Machine-learning estimates, not calculations

estimated HSE06 gives substitutional tin on the aluminum site complexed with a vanadium interstitial defect in wurtzite aluminum nitride (remark: shallow levels aren't counted) a (4+/3+) thermodynamic transition level below the conduction band edge of 4.55 eV.

surrogate HSE06 gives Ta replacing a Zr atom beside substitutional Mo on the Zr sublattice in monoclinic ZrO2 a binding energy (positive if they attract) (Mo_Zr(-1) + Ta_Zr(0) → Mo_Zr–Ta_Zr(-1)) of 0.14 eV.

surrogate r2SCAN predicts that mobile interstitial Mg, q = 0 in Si (diamond-cubic) has a migration barrier of 1.22 eV.

ML-r2SCAN predicts that interstitial Ga atoms in charge state +3 in rutile GeO2 has a migration barrier of 0.3 eV.

estimated r2SCAN predicts that Cl_N + V_N complex in TaN (space group P-6m2) (WC-type) has a diffusion barrier of 4.62 eV.

ML-estimated r2SCAN predicts that Sb_i with charge -1 in CdTe (zinc-blende) has a diffusion barrier of 0.69 eV.

ML-predicted HSE06 predicts that Si on C's site next to interstitial Fe in 4H-SiC (space group P63mc) has a charge-conserving binding energy for Si_C(+1) + Fe_i(+2) → Si_C–Fe_i(+3) of 0.96 eV.

ML-HSE06 gives the Mg_Ga substitutional defect and Si substituting for N side by side in wurtzite GaN (space group P63mc) a stabilization energy of the pair in Mg_Ga(-1) + Si_N(+1) → Mg_Ga–Si_N(0) of 0.54 eV.